formula, space group, method, remark, result
ordered ZrAl₁.₅Ga₄.₅Rh, "I4mm, No. 107", ML-r²SCAN, -, formation energy -0.5 eV/atom
Ir(001)/GaPO₄(011̄2) interface, -, ML-r2SCAN+rVV10, this method failed a lab check, work of separation 1.3 J/m²
Rh₅Sn, "Cmmm, No. 65", ML-r²SCAN, -, formation energy -0.2 eV/atom
Sc₆RhSn₂, "P6̄2m, No. 189", ML-r²SCAN, -, plasma frequency 2.4 eV